According to ML-r2SCAN+rVV10, a dilute Sr solute in Se [R-3m] has a heat of solution ΔH_sol from the pure element of -2.91 eV.
According to ML-DD-RSH-CAM, a silicon dopant on a boron site (SiB) in orthorhombic YBO₂Se [#36] (remark: further charges may be stable) has a (+1/0) level relative to the valence band maximum of 2.09 eV.
At the ML-r2SCAN+rVV10 level, monoclinic Tl₂YScSe₄ [#10] shows an effective mass of a hole (m*h) of 0.284 m_e.
According to ML-r2SCAN with HSE06 band edges, chlorine at an interstitial site (Clᵢ) in monoclinic ZrGe₂O₆ [#15] (under the most favorable growth conditions for the defect) (remark: further charges may be stable) has a formation energy (EF = Eg/2) of 2.26 eV.
According to an ML model of a dielectric-dependent hybrid + spin-orbit coupling, the SrₓPb₁₋ₓZrO₃ (x = 0.5)/KNbO₃ heterojunction, strained to La₀.₅Bi₀.₅ScO₃ (001) (remark: this method failed a lab check) has a conduction band discontinuity ΔEc (positive if higher in KNbO₃) of -2.16 eV.
According to ML-r2SCAN+rVV10, trigonal Ti₄Si₂P₆O₂₇ [#156] has a CBM effective mass of 16.8 m_e.
According to ML-r²SCAN, hexagonal ThCuAs [#194] has a shear modulus G of 64 GPa.
According to ML-r2SCAN+rVV10, glassy zirconium boron oxynitride (Zr₀.₉₅B₀.₀₅O₁.₁₈N₀.₅₃) (remark: a learned potential made the glass) has a ρ of 5.47 g/cm^3.
At the ML-r²SCAN level, tetragonal Nb₂Ni₉Al(001) [#123] shows a surface energy per unit area of 2.35 J m-2.
At the ML-r²SCAN level, glassy Si₀.₇₂Al₀.₁₈B₀.₁O₁.₈₆ (remark: a learned potential made the glass) shows a static relative permittivity of 4.16.
At the ML-GGA-PBEsol level, trigonal Rh₂Th₄N₃(0001) [#164] shows a work function φ of 3.53 eV.
According to ML-r2SCAN+rVV10, triclinic NaLi₂TaSe₃S [#2] has an effective mass of a hole (m*h) of 1.73 m_e.